Output of a DFT surrogate

ML-r²SCAN run on tin (I4₁/amd), isolated Cu solute atom finished: ΔH_sol (elemental solute reference) = 0.75 eV